Properties predicted by machine learning (not first-principles results).

Q: What does ML-r²SCAN+rVV10 give for Sr2YScS5 in P-1?
A: The hydrostatic bulk modulus is 53 GPa.

Task: estimate the ML-DFT (r2SCAN) result for CuPt7N16 (copper platinum nitride) in R-3.
Answer: hydrostatic bulk modulus 284 GPa

Task: estimate the ML-DFT (r2SCAN) result for Ti5VN5 (titanium vanadium nitride) in C2/m.
Answer: hydrostatic bulk modulus 252 GPa

Q: What does ML-DFT (r2SCAN) give for Li4Ba3Bi8 intermetallic in C2/m?
A: The hydrostatic bulk modulus is 31 GPa.

Q: What does ML-DFT (r2SCAN) give for Ba2ErCu3O6 (barium erbium copper oxide) in P4/mmm?
A: The hydrostatic bulk modulus is 98 GPa.

Task: estimate the ML-r²SCAN+rVV10 result for C10H14Br2ClN in P-1.
Answer: hydrostatic bulk modulus 12 GPa

Task: estimate the ML-r²SCAN+U result for Mg(VF)2(AsF4)2 in C2/m.
Answer: hydrostatic bulk modulus 34 GPa

Task: estimate the ML-DFT (r2SCAN) result for AgZn2Al6 in P4/mmm.
Answer: hydrostatic bulk modulus 89 GPa

Q: What does ML-DFT (r2SCAN) give for Ti2In2GaSn intermetallic in P-6m2?
A: The hydrostatic bulk modulus is 88 GPa.

Q: What does ML-DFT (r2SCAN) give for MnGe2 in P6222?
A: The hydrostatic bulk modulus is 76 GPa.

Q: What does ML-DFT (r2SCAN) give for Sc2Co3Cu4 intermetallic in Fmmm?
A: The hydrostatic bulk modulus is 137 GPa.

Q: What does ML-DFT (r2SCAN) give for Cd3PbO in Pm-3m?
A: The hydrostatic bulk modulus is 70 GPa.

Task: estimate the ML-DFT (r2SCAN) result for cobalt diphosphide in P2_1/c.
Answer: hydrostatic bulk modulus 173 GPa

Q: What does ML-r²SCAN+U give for SPb2GeO6 in R3?
A: The hydrostatic bulk modulus is 56 GPa.

Task: estimate the ML-r²SCAN+U result for MgMn2Rh2O8 (magnesium manganese rhodium oxide) in Imm2.
Answer: hydrostatic bulk modulus 136 GPa

Q: What does ML-DFT (r2SCAN) give for Y3MgCo2 intermetallic in P4/mmm?
A: The hydrostatic bulk modulus is 58 GPa.

Q: What does ML-r²SCAN+rVV10 give for TeAu3Bi3 in P6_3/m?
A: The hydrostatic bulk modulus is 55 GPa.

Q: What does ML-DFT (r2SCAN) give for V8Cr2Mn intermetallic in R-3m?
A: The hydrostatic bulk modulus is 147 GPa.

Task: estimate the ML-DFT (r2SCAN) result for Zr3MgRhIr2Sn2 in Amm2.
Answer: hydrostatic bulk modulus 152 GPa

Task: estimate the ML-DFT (r2SCAN) result for Y2Ta2GeSi in P4mm.
Answer: hydrostatic bulk modulus 113 GPa

Task: estimate the ML-DFT (r2SCAN) result for Pr2AgZn7 intermetallic in P-4m2.
Answer: hydrostatic bulk modulus 77 GPa

Task: estimate the ML-DFT (r2SCAN) result for Ti6PtBi in Pm-3.
Answer: hydrostatic bulk modulus 135 GPa

Task: estimate the ML-DFT (r2SCAN) result for Cu3O2(SO4) in Cmc2_1.
Answer: hydrostatic bulk modulus 59 GPa

Q: What does ML-DFT (r2SCAN) give for YCu4Ga2 intermetallic in I4/mmm?
A: The hydrostatic bulk modulus is 122 GPa.